Machine-learning estimates, not calculations

At the ML-predicted HSE06 level, a nearest-neighbor pair of a Li interstitial and Ge at a Si site in α-quartz SiO2 (space group P3221) shows a complex binding energy for total charge +1 of 0.02 eV.
At the ML-estimated HSE06 level, lithium on the lanthanum site beside carbon at a lanthanum site in hexagonal La2O3 (space group P-3m1) shows a binding energy of the pair in charge state +1 of 1.01 eV.
According to surrogate HSE06, the V_N-Mn_i pair in alpha-GaN has a binding energy (positive if they attract) (Fermi level at the conduction band's bottom) of 2.12 eV.
At the ML-predicted HSE06 level, a complex of Si in place of one O atom and a F_i interstitial in α-SnO (space group P4/nmm) shows a binding energy, neutral complex from neutral partners of 1.06 eV.
According to ML-estimated HSE06, As on C's site next to Ga on Si's site in 4H-SiC (space group P63mc) has a binding energy (positive if they attract) (between neutral defects) of 3.48 eV.
At the ML-HSE06 level, the C_N substitutional defect adjacent to Sc on the Si sublattice in β-Si3N4 shows a binding energy evaluated at mid-gap of -1.13 eV.
At the estimated HSE06 level, titanium in place of one zirconium atom beside fluorine in place of one oxygen atom in Hf0.5Zr0.5O2 in hafnia's polar orthorhombic form, with Hf and Zr in alternate (001) planes shows a Fermi-level-dependent binding energy at the conduction band's bottom of 0.12 eV.
At the surrogate HSE06 level, the Bi_Si-Fe_i pair in diamond cubic Si (space group Fd-3m) shows a binding energy of the complex formed via Bi_Si(+1) + Fe_i(0) → Bi_Si–Fe_i(+1) of 0.03 eV.
According to estimated HSE06, a nearest-neighbor pair of a N atom occupying a S site and substitutional Hf on the Zn sublattice in zinc-blende ZnS has a neutral complex dissociation energy of 3.26 eV.
According to ML-HSE06, Li at an interstitial site and Hf at a site normally held by Ga side by side in zinc-blende GaAs has a binding energy (positive if they attract) (Hf_Ga(+1) + Li_i(+1) → Hf_Ga–Li_i(+2)) of -0.26 eV.
According to ML-predicted HSE06, a complex of Fe substituting for Ti and a Sn_Sr substitution in antiferrodistortive SrTiO3 has a binding energy (positive if they attract) (Fermi level at the host's own trapped hole's level) of 0 eV.
According to ML-HSE06, Ca on Zr's site next to Zr on O's site in monoclinic ZrO2 has a fixed-charge binding energy (q = 0) of 1.62 eV.
At the estimated HSE06 level, one Ba atom in place of a host Ti atom directly beside Zn occupying one Ti site in rutile TiO2 (space group P42/mnm) shows a E_B (neutral) of 0.98 eV.
At the ML-predicted HSE06 level, the Re_In-C_i pair in CuAu-I ordered InGaAs2 (space group P-4m2) (an ordered alloy) shows a binding energy (positive if they attract) (between neutral defects) of 0.86 eV.
At the ML-HSE06 level, As at a site normally held by In with an interstitial Mn atom as its nearest neighbour in c-In2O3 shows an energy released by the reaction As_In(0) + Mn_i(+1) → As_In–Mn_i(+1) of 1.25 eV.
According to ML-predicted HSE06, substitutional Re on the Si site and S at a site normally held by O side by side in sinoite (Si2N2O) has a binding energy (positive if they attract) (Fermi level at the conduction band's bottom) of 0.56 eV.
At the ML-HSE06 level, a vacancy of Hf next to interstitial Mn in HfSiO4 (space group I41/amd) shows an energy gain upon v_Hf(-2) + Mn_i(+2) → v_Hf–Mn_i(0) of 5.61 eV.
According to ML-HSE06, the Ca_Al-Cu_i complex in zinc-blende AlAs has a neutral-state association energy of 2.51 eV.
According to estimated HSE06, interstitial Na and a vacancy on the Al sublattice side by side in wurtzite AlN (space group P63mc) has a charge-neutral pair binding energy of 5.89 eV.
At the ML-estimated HSE06 level, a complex of a tin atom occupying a cerium site and strontium in place of one cerium atom in ceria (CeO2) shows a binding energy of the neutral pair of 0.67 eV.
At the ML-HSE06 level, a nearest-neighbor pair of an extra, interstitial Y atom and Zn substituting for Y in cubic Y2O3 (space group Ia-3) shows a binding energy associated with Zn_Y(-1) + Y_i(+3) → Zn_Y–Y_i(+2) of 2.14 eV.
According to ML-estimated HSE06, the nearest-neighbour configuration of As on the Ga sublattice and a single As atom replacing Ga in beta-Ga2O3 (space group C2/m) has an energy lowering upon pairing, As_Ga(0) + As_Ga(0) → As_Ga–As_Ga(0) of 0.26 eV.
At the ML-hybrid DFT (HSE06) level, the complex formed by a vanadium-for-Ge substitution and a Cu interstitial defect in zinc blende SiGe (ordered alloy) shows an E$_b$ (vanadium$_{Ge}^{-1}$ + Cu$_{i}^{+1}$ ⇌ (vanadium$_{Ge}$-Cu$_{i}$)$^{0}$, positive if bound) of 0.84 eV.
According to surrogate HSE06, Ca on Mo's site next to Ta on Mo's site in 2H-MoS2 (space group P63/mmc) has a binding energy for E_F pinned at the conduction band's bottom of -0.96 eV.
At the ML-HSE06 level, the Si-on-Ga substitution paired with a single O vacancy at nearest-neighbour distance in crystalline InGaZnO4, with Ga and Zn ordered in rows shows a complex binding energy for total charge +1 of -0.43 eV.
At the ML-estimated HSE06 level, the F interstitial paired with one Be atom in an interstitial position at nearest-neighbour distance in monoclinic HfO2 (space group P21/c) shows a complex binding energy with E_F at the host's own trapped hole's level of -0.12 eV.
At the surrogate HSE06 level, a complex of a single Ni atom replacing Sn and an extra Be atom between lattice sites at nearest-neighbour separation in tetragonal rutile SnO2 shows an equilibrium binding energy at the conduction band's bottom of 2.63 eV.
According to ML-predicted HSE06, a single Cl interstitial and one S atom in place of a host C atom on neighbouring sites in C (space group Fd-3m) has a binding energy for S_C(0) + Cl_i(0) → S_C–Cl_i(0) of 2.31 eV.
At the ML-HSE06 level, Zr at a site normally held by B and the Zn-on-B substitution side by side in bulk hexagonal BN shows a binding energy with pair and constituents neutral of 3.53 eV.
According to estimated HSE06, the Nb_In-Sr_In pair in zinc-blende InP has a pair binding energy (Nb_In(+2) + Sr_In(-1) → Nb_In–Sr_In(+1)) of 0.73 eV.
According to estimated HSE06, an extra, interstitial H atom paired with a Li interstitial in zinc-blende GaSb has a binding energy (positive if they attract) (H_i(-1) + Li_i(+1) → H_i–Li_i(0)) of 0.69 eV.
According to ML-HSE06, Cl on Ge's site next to Zn on Ge's site in diamond-cubic Ge has a binding energy (positive if they attract) (Cl_Ge(+2) + Zn_Ge(-2) → Cl_Ge–Zn_Ge(0)) of 1.92 eV.